| Formula | Symmetry | System | Method | Remark | Result |
|---|---|---|---|---|---|
| Al$_{7}$KSi$_{11}$Th$_{6}$ | P$\bar{6}$m2 | - | ML-DFT-r2SCAN | - | shear modulus G 40.4 GPa |
| KP$_{4}$YZn$_{4}$ | P$\bar{3}$m1 | - | ML-DFT-HSE06 | - | estimated band gap 1.08 eV |
| Ag$_{10}$As$_{2}$BiP$_{4}$Sr$_{7}$ | P1 | - | ML-DFT-r2SCAN | - | shear modulus G 27.2 GPa |
| TaMn3Co6N10 | P6mm | - | ML-DFT-r2SCAN | - | estimated band gap 0.00 eV |
| N$_{4}$SiTi$_{2}$ | Imma | C$_\text{N}$ | ML-DFT-HSE06 | further charges may be stable | (-/0) defect level above the top of the valence band 0.39 eV |
| amorphous SiOH (atomic ratio Si:O:H = 78:12:10, mass density 2.391 g cm⁻³) | - | - | ML-r2SCAN+rVV10 | a learned potential made the glass | Young modulus 108 GPa |
| CaNb3S8 | P-6m2 | - | ML-DFT-r2SCAN | without LO-TO splitting | ω$_{max}$(Γ) 413 cm^-1 |
| monolayer WSSe (S side down) on Cu3Au(111) | - | - | ML-r2SCAN+rVV10 with HSE06 band edges | this method failed a lab check | Schottky barrier to the conduction band 0.47 eV |
| CuIn$_{4}$RhSc$_{2}$ | Amm2 | - | ML-DFT-r2SCAN | - | bulk modulus K 95 GPa |
| VNi$_{2}$Ga in contact with 6H-SiC(000$\bar{1}$) | - | - | ML-r2SCAN with HSE06 band edges | this method failed a lab check | Schottky barrier to the conduction band 1.06 eV |
| AgAs$_{2}$S$_{6}$TlZn$_{2}$ | I222 | temperature: 300 | ML-DFT-r2SCAN | - | directionally averaged lattice thermal conductivity κ$_{l}$ at 300 K for a monoisotopic composition (Peierls–Boltzmann equation, r2SCAN) 0.47 W/m·K |
| HfSnSe3 | P3m1 | - | ML-r2SCAN+rVV10 | - | estimated band gap 0.48 eV |
| KTa$_{0.75}$Nb$_{0.25}$O$_{3}$/Ba$_{0.5}$Ca$_{0.5}$SnO$_{3}$ interface on a (001) Y$_{0.5}$Bi$_{0.5}$Al$_{0.25}$Sc$_{0.75}$O$_{3}$ substrate | - | - | an ML model of a dielectric-dependent hybrid + spin-orbit coupling | this method failed a lab check | valence band offset (first layer relative to the second layer) 0.53 eV |
| Ag(111) on LaPO4(010) (monazite structure) | - | - | ML-r2SCAN+rVV10 | this method failed a lab check | work of separation W$_{sep}$ 0.49 J/m² |
| CrLiTe$_{2}$ | P6$_{3}$/mmc | - | ML-DFT-r2SCAN | - | shear modulus G 24.8 GPa |
| amorphous SnAgSb (atomic ratio Sn:Ag:Sb = 70:16:14) | - | - | ML-r2SCAN+rVV10 | a learned potential made the glass | ρ 6.60 g/cm^3 |